Compound	Symmetry	Method	Estimated band gap E_g [eV]
NaLiMg4Sb2Se2	P2/m	ML-G0W0 with spin-orbit coupling	1.94
Sc5MnBi4Se3	Cm	ML-DFT-HSE06	0.00
Sr8Th2Al6O21	C2/c	ML-GW (G0W0@r2SCAN)	6.38
RaCaCu2O4	Amm2	ML-DFT-HSE06	2.87
Mn2TeW6O24	P-1	ML-DFT-HSE06	1.69
Be3CoSe4	P-43m	ML-DFT-HSE06	2.78
KLa4InTe4	P2/m	ML-DFT-HSE06	0.00
Rb3MnCo2O6(OH)4	P2	ML-DD-r2SCANH with spin-orbit coupling	3.37
SrLiLuV2F16	Fd-3	ML-DFT-HSE06	5.00
Na7VIn7N8	Pmn2_1	ML-DFT-HSE06	0.11
Cs21YAl14SiTe31	Pmmn	ML-DFT-HSE06	2.15
Ba2Zn3Ga4Ge	P-4m2	ML-DFT-HSE06	0.00
Cr3GaO6	Pnma	ML-DFT-HSE06	4.32
K2SrGeO4	Pnma	ML-DFT-HSE06	5.18
K4Pu3PaSnS9	P3m1	ML-DFT-HSE06	0.92
RbYSnSe4	P4/nbm	ML-DFT-HSE06	2.23
Sr2Cu3O2Se2	I-4	ML-DFT-HSE06	0.00
BiSn4Te3	I4/mmm	ML-DFT-HSE06	0.00
Nb16Mo16O87Se	R3m	ML-DFT-HSE06	2.16
SnB6Se8	C2	ML-G0W0 with spin-orbit coupling	2.22
Cs2Se2S	Cmc21	ML-DFT-HSE06	1.93
Ag3Cl3F	Cmcm	ML-DFT-HSE06	0.00
olivine MgMnGeO4	-	ML-DFT-HSE06	3.31
PdHf2O6	P321	ML-DFT-HSE06	3.21